Surrogate-model predictions

According to ML-predicted r2SCAN+rVV10, P4/mbm V₃B₂(201)/P6₃/mmc MnSb(101̄0) has an interface separation energy of 3.05 J/m^2.
At the ML-predicted r2SCAN+rVV10 level, Fm3̄m TiC(100)/Pm3̄m VTc(100) shows an interface separation energy of 5.69 J/m^2.
At the ML-predicted r2SCAN+rVV10 level, C2/m Ni3Sn4(100) on Fm-3m Au(100) shows an interface separation energy of 2.5 J/m^2.
According to ML-predicted r2SCAN+rVV10, Pm3̄m TmAu(110)/Pnna GeAsSe(001) (remark: this method failed a lab check: work of separation) has an interface separation energy of 1.49 J/m^2.